Ni3Ge (100) (Pm-3m) grown on Ca4P2O (001) (I4/mmm)
functional: ML-r2SCAN+rVV10
remark: this method failed a lab check
work of separation W_sep: 2.06 J/m^2